Surrogate-model predictions

Compound & Functional & Remark & Ideal work of separation [J/m²] \\
\hline
P$\bar{3}$1c Ti$_3$O(0001) grown on Fm$\bar{3}$m PtSn$_2$(111) & ML-predicted r²SCAN+rVV10 & - & 2.77 \\
I4/mcm Mo5Ge3(110) on P3121 AlAsO4(10-12) & ML-predicted r²SCAN+rVV10 & this method failed a lab check: work of separation & 2.94 \\
R$\bar{3}$m LiPb(10$\bar{1}$1) grown on R$\bar{3}$m RbErO$_2$(0001) & ML-predicted r²SCAN+rVV10 & this method failed a lab check: work of separation & 0.35 \\
P6$_2$22 NbGe$_2$(0001) grown on P$\bar{3}$m1 Ti$_2$O(0001) & ML-predicted r²SCAN+rVV10 & - & 4.72 \\